crystal  space group  functional  maximum longitudinal piezoelectric coefficient e_33* [C/m²]
B17O21N3  P1, No. 1  ML-r2SCAN meta-GGA  0.25
CaBiFeMoO6  P1, No. 1  ML-r²SCAN+U and HSE06  2.18
Ba2Ta3FeNi2O15  Cc, No. 9  ML-r²SCAN+U and HSE06  0.77
C2H2O4Ce  P212121, No. 19  ML-r²SCAN+rVV10 and r²SCAN  0.09
Cs13SiTe3Pb2S7  I222  ML-r²SCAN+rVV10 and r²SCAN  0.09
Y3InSe6  Cmc21, No. 36  ML-r²SCAN+rVV10 and r²SCAN  0.11
CdGa4As4S  R3m, No. 160  ML-r2SCAN meta-GGA  0.16
TiCd3O9  Cc, No. 9  ML-r²SCAN+U and HSE06  1.26
Sb4Ti3O12  Pc, No. 7  ML-r2SCAN meta-GGA  4.16
LuAgS2  P3m1, No. 156  ML-r2SCAN meta-GGA  0.59
SrCaMnO4  I4mm, No. 107  ML-r²SCAN+U and HSE06  0.71
MgAl2Te2S2  C2, No. 5  ML-r²SCAN+rVV10 and r²SCAN  0.23
Ag2FeYS4  I-42m, No. 121  ML-r²SCAN and PBEsol+U  0.28
ZnGeAsP  I212121, No. 24  ML-r2SCAN meta-GGA  0.11
BaRhF5  P212121, No. 19  ML-r²SCAN+U and HSE06  0.07
InAl4Sb5  Imm2, No. 44  ML-r²SCAN+rVV10 and r²SCAN  0.10